# Estimates from a network trained on simulations for possibly hypothetical materials (not first-principles results)

[ML-r2SCAN] Pt3Ga on BeTe(001): interface energy = 0.55 J/m^2
[ML-r2SCAN] Mg3Cr4CdS8O2 (P-1, No. 2): bulk modulus B_0 = 95 GPa
[ML-r2SCAN] Li2Ag2Ge (R-3m, No. 166): estimated bandgap energy = 0.00 eV
[ML-r2SCAN] Nd3Sc8Ga3 (C2/m), (112) surface: vacuum work function = 3.34 eV
[ML-r2SCAN+rVV10] ScIn2SeS4Cl3 (P3m1): effective mass of a hole (m*_h) = 2.38 m_e
[ML-r2SCAN with HSE06 band edges] C13H14N4O5 (P-1, No. 2), sulfur on the nitrogen site (remark: further charges may be stable): (1+/0) charge transition level above the VBM = 1.39 eV
[ML-r2SCAN] W (Im-3m), dilute O solute: solution energy relative to the elemental solute = 1.21 eV
[ML-HSE06 + SOC] In0.25Ga0.75As0.6875Sb0.3125/AlSb on InP(001) (remark: this method failed a lab check): E_c(AlSb) - E_c(In0.25Ga0.75As0.6875Sb0.3125) = 0.62 eV
[ML-r2SCAN] Pt3Bi gate on a-HfO2, with 2 O/nm² at the interface (remark: a learned potential made the glass; this method failed a lab check): effective workfunction Φ_eff = 5.14 eV
[ML-r2SCAN+rVV10 with HSE06 band edges] hexagonal nickel antimonide (10-10) on cubic copper niobium selenide (100) (remark: this method failed a lab check): Φ_Bn = 1.21 eV
[ML-r2SCAN] a-SiO2/a-HfO2 (oxide layer: 75% W + 25% Ti) (remark: a learned potential made the glass; this method failed a lab check; the HfO2 is largely crystalline): threshold voltage shift ΔV_th = -0.191 V
[ML-r2SCAN+rVV10] amorphous Y46Si38Co16 oxide (remark: a learned potential made the glass): modulus of elasticity = 95 GPa
[ML-r2SCAN] MgCr2Se4 (C2/m, No. 12), calculated at 300 K: κ_L (isotopically pure) = 6.0 W m⁻¹ K⁻¹
[ML-r2SCAN with HSE06 band edges] tetragonal chalcocite (Cu2S), fluorine on the sulfur site, at the defect's most favorable μ limit (remark: further charges may be stable): formation energy (E_F = E_g/2) = 1.55 eV
[ML-r2SCAN with HSE06's shift] melt-quenched amorphous As58S42 (at.%) (remark: a learned potential made the glass; this method failed a lab check): estimated Tauc gap energy E_T = 1.58 eV
[ML-r2SCAN with HSE06 band edges] La4SiGeO10 (Cmm2), O vacancy (remark: further charges may be stable): (0/1−) charge transition level above the VBM = 4.99 eV